Compound, Space group, Method, Room-temperature resistivity [μΩ-cm]
PdIn2, "Fm-3m, no. 225", ML-DFT-r2SCAN, 6.0
Ti4CAs3, "P63/mmc, no. 194", ML-DFT-r2SCAN, 51
Sc6Ti3Ge3Ru4N2, P4bm, ML-DFT-r2SCAN, 64
Sc3CuIr3, "C2/m, no. 12", ML-DFT-r2SCAN, 39.4
Mg2InN, "R-3m, no. 166", ML-PBEsol + spin-orbit coupling, 25.6
DyCoGe, "Pnma, no. 62", ML-DFT-r2SCAN, 96
Na4Al6Si3Ge, "Cm, no. 8", ML-DFT-r2SCAN, 61
Zr3Nb3B2N3, R3m, ML-DFT-r2SCAN, 25.4
TaPd4In, "C2/m, no. 12", ML-PBEsol + spin-orbit coupling, 25.7
Li6SbGe, "P4/mmm, no. 123", ML-DFT-r2SCAN, 24.0
Sc3AlB, "Pm-3m, no. 221", ML-DFT-r2SCAN, 82
Ca13Zn46Ga, "P4/mmm, no. 123", ML-DFT-PBEsol, 30.2